Neural-network predictions for possibly hypothetical materials (not first-principles results)

Calculations on the AgScSe2(0001)/BaS(100) interface with ML-r2SCAN+rVV10 with HSE06 band edges yield a valence band offset (AgScSe2 relative to BaS) of 1.35 eV.